an ML model of a dielectric-dependent hybrid with spin–orbit coupling gives the interface of β-Ga0.75Al1.25O3 with β-Ga0.5Al1.5O3, (010) orientation, at the in-plane lattice constant of β-Al2O3 (remark: this method failed a lab check) a barrier height for electrons going from β-Al1.25Ga0.75O3 to β-Al1.5Ga0.5O3 of 0.19 eV.